Crystal  Symmetry  System  Functional  Remark  Result
P63/mmc Ti2AlN(0001) on P42/mnm GeO2(100), fit 3  -  -  ML-r2SCAN+rVV10 with HSE06 band edges  this method failed a lab check  φ<sub>Bn</sub> -0.2 eV
1L MoSSe (S side down) in contact with Rh(111)  -  -  ML-r2SCAN+rVV10 with HSE06 band edges  this method failed a lab check  φ<sub>Bn</sub> 0.7 eV
1L PtSe<sub>2</sub> in contact with TiC(100)  -  -  ML-r2SCAN+rVV10  -  W<sub>ad</sub> (unrelaxed) 0.6 J m-2
LaBaBSe<sub>4</sub>(110)  #11  from the bulk band edges  ML-r²SCAN  -  ionization potential 5.4 eV
Ga4RhTi3  Pmm2  -  ML-r²SCAN  -  formation enthalpy -0.6 eV atom⁻¹
ZrY<sub>8</sub>As<sub>2</sub>Se<sub>6</sub>  #166  -  ML-optB86b-vdW  -  formation enthalpy -1.8 eV atom⁻¹
amorphous In78Hf13Sn9 oxide  -  -  ML-r2SCAN+rVV10  a learned potential made the glass  ΔE<sub>form</sub> -2.1 eV atom⁻¹
Cd<sub>2</sub>MgSe<sub>2</sub>S  #36  point defect N<sub>Se</sub>, at the defect's most favorable μ limit  ML-r2SCAN+rVV10 with HSE06 band edges  further charges may be stable  formation energy (E<sub>F</sub> = E<sub>g</sub>/2) 2.7 eV
amorphous Te13As6Si5Se76  -  -  ML-r²SCAN  a learned potential made the glass  static dielectric constant 11
Ga<sub>2</sub>In<sub>4</sub>Se<sub>15</sub>  #81  -  ML-r2SCAN+rVV10  -  shear modulus 15 GPa
MoCu on amorphous ZrO2  -  -  ML-r²SCAN  a learned potential made the glass  W<sub>sep</sub> (unrelaxed) 1.8 J m-2
ordered Hf<sub>0.5</sub>Ti<sub>0.5</sub>O<sub>2</sub>  #113  -  ML-r²SCAN  -  formation enthalpy -3.5 eV atom⁻¹
fcc Cu(100)/kesterite-type Cu<sub>2</sub>ZnSnS<sub>4</sub>(001) contact  -  -  ML-r2SCAN+rVV10 with HSE06 band edges  this method failed a lab check  φ<sub>Bn</sub> 0.4 eV
K<sub>5</sub>IF<sub>8</sub>  #82  -  ML-r2SCAN+rVV10  -  formation enthalpy -2.6 eV atom⁻¹
NaGeB<sub>6</sub>(170)  #63  -  ML-r²SCAN  -  E<sub>surf</sub> 2.0 J m-2
cubic LuRh<sub>2</sub>(111)/trigonal CaSb<sub>2</sub>O<sub>6</sub>(10-11) junction  -  -  ML-r2SCAN+rVV10  this method failed a lab check  ideal work of separation 3.8 J m-2
Mg<sub>2</sub>SbN<sub>3</sub>  #15  -  ML-r²SCAN  -  bulk modulus B<sub>0</sub> 162 GPa
amorphous Si<sub>0.44</sub>Nb<sub>0.36</sub>La<sub>0.2</sub>O<sub>2.08</sub>  -  -  ML-r2SCAN+rVV10  a learned potential made the glass  ΔE<sub>form</sub> -3.1 eV atom⁻¹
HgCd3Se4  P-43m  Cd and Hg on each other's sites, charge: 0  ML-r2SCAN+rVV10  -  antisite pair formation energy (nearby sites) 0.0 eV
Sn3SeS5  Pnma  -  ML-r2SCAN+rVV10  -  bulk modulus B<sub>0</sub> 36 GPa
ZrGa<sub>2</sub> on top of InP(110)  -  -  ML-r²SCAN  -  interfacial energy per unit area (γ<sub>int</sub>) 0.6 J m-2
zinc in silver at 900 K  -  -  ML-r²SCAN  -  grain-boundary segregation free energy ΔG<sub>seg</sub> -0.1 eV
Cu<sub>2</sub>Ga<sub>2</sub>TePSe<sub>4</sub>  #129  -  ML-r2SCAN+rVV10  -  estimated band gap E<sub>g</sub> 0.0 eV
Sr<sub>3</sub>GeFe<sub>2</sub>O<sub>8</sub>  #164  -  ML-r2SCAN+U  -  estimated band gap E<sub>g</sub> 3.1 eV